These calculated values have been blurred a little, so none is exact

Task: estimate the approximate HSE06 result for a complex of a vacant Si site and interstitial H in 4H-SiC in P63mc (remark: v_Si–H_i(+1) can rearrange into a lower defect; v_Si–H_i can rearrange into a lower defect; at or just beyond a band edge in HSE06).
Answer: thermodynamic +1/0 level above the valence band 0.04 eV

Task: estimate the approximate HSE06 result for a vacant As site beside In on the Ga site in zinc-blende GaAs in F-43m (remark: v_As can rearrange into a lower defect).
Answer: binding energy at E_F = the conduction band's bottom 0.39 eV

Task: estimate the approximate HSE06 result for Na migration by the interstitial mechanism in ZnS in F-43m (zinc-blende, charge +1).
Answer: migration barrier (in all three dimensions) 1.16 eV

Task: estimate the approximate HSE06 result for one Ca atom in place of a host Al atom immediately neighbouring Si substituting for Al in wurtzite AlN (remark: at or just beyond a band edge in HSE06).
Answer: energy of the 0/-2 transition above the valence band top 6.01 eV

Q: What does approximate HSE06 give for the N vacancy beside Hf in place of one Si atom in β-Si3N4?
A: The binding energy (positive if they attract) (between neutral defects) is 2.26 eV.

Task: estimate the approximate HSE06 result for the Sb_Si-Sb_Si pair in diamond cubic Si in Fd-3m.
Answer: energy released by the reaction Sb_Si(+1) + Sb_Si(+1) + 2 e⁻ → Sb_Si–Sb_Si(0) -0.14 eV

Task: estimate the approximate HSE06 result for one Si atom in place of a host Al atom adjacent to a vacancy left by a missing Al atom in α-Al2O3 in R-3c (remark: Si_Al–v_Al(+3) can rearrange into a lower defect; the host may rearrange around Si_Al–v_Al(+3); Si_Al–v_Al(+2) can rearrange into a lower defect; the host may rearrange around Si_Al–v_Al(+2); Si_Al–v_Al can rearrange into a lower defect).
Answer: position of the +3/+2 level above the VBM 0.5 eV

Task: estimate the approximate HSE06 result for a nearest-neighbor pair of a F atom at an interstitial site and Si substituting for Hf in monoclinic HfO2 (remark: Si_Hf–F_i can rearrange into a lower defect; F_i can rearrange into a lower defect).
Answer: binding energy (attraction positive) for Si_Hf(0) + F_i(-1) → Si_Hf–F_i(-1) 0.88 eV

Task: estimate the approximate HSE06 result for Be at a B site next to O in place of one N atom in cubic BN.
Answer: neutral binding energy 7.33 eV

Task: estimate the approximate HSE06 result for the N_i defect as a nearest neighbour of a single Fe atom replacing Ga in α-GaN.
Answer: defect-pair binding energy for Fe_Ga(0) + N_i(+2) → Fe_Ga–N_i(+2) 0.46 eV

Task: estimate the approximate r²SCAN result for vanadium diffusing interstitially in ordered zincblende SiGe (q = +2, unpaired electrons: 3).
Answer: migration energy (E_m) for three-dimensional transport 2.02 eV

Task: estimate the approximate HSE06 result for Sn substituting for Si beside Al in place of one Si atom in α-quartz SiO2 in P3221.
Answer: distance of the +1/0 level below the conduction band 7.83 eV

Task: estimate the approximate HSE06 result for substitutional Sb on the Ge sublattice beside S replacing a Ge atom in Ge-I.
Answer: binding energy (positive if they attract) (between neutral defects) 0.89 eV

Q: What does approximate HSE06 give for the N_O-N_O pair in rutile GeO2 in P42/mnm?
A: The pair binding energy (N_O(0) + N_O(+3) → N_O–N_O(+3)) is 2.6 eV.

Task: estimate the approximate HSE06 result for a nearest-neighbor pair of Y replacing a Zr atom and Cl on the O site in monoclinic ZrO2.
Answer: binding energy in the neutral charge state 5.33 eV

Q: What does approximate HSE06 give for Fe on Ga's site next to Li on Ga's site in β-Ga2O3 in C2/m?
A: The (+1/0) level measured from the valence band maximum is 0.66 eV.

Q: What does approximate HSE06 give for the nearest-neighbour pair of Al occupying one Hf site and Sr substituting for Hf in HfZrO4 in Pc (an ordered alloy) (remark: the host may rearrange around Al_Hf–Sr_Hf(-1))?
A: The transition level for -1/-3 relative to the VBM is 1.65 eV.

Q: What does approximate HSE06 give for a complex of P on the Si site and an extra, interstitial H atom in ZrSiO4 in I41/amd?
A: The binding energy (positive if they attract) (Fermi level at the valence band's top) is -0.17 eV.

Q: What does approximate HSE06 give for the W vacancy and the N_Se substitutional defect on neighbouring sites in 2H-WSe2 (remark: N_Se–v_W(0) is lower with its parts further apart)?
A: The thermodynamic 0/-1 level above the valence band is 0.53 eV.

Task: estimate the approximate HSE06 result for one N atom in place of a host O atom directly beside one F atom in place of a host O atom in MgO in Fm-3m.
Answer: transition level above valence band (+1/0) 1.77 eV

Q: What does approximate HSE06 give for a complex of one Ga atom in place of a host Sn atom and Ga on the Sn sublattice at nearest-neighbour separation in rutile SnO2 (remark: the host may rearrange around Ga_Sn–Ga_Sn(+1))?
A: The +1/0 level, VBM-referenced is 0.28 eV.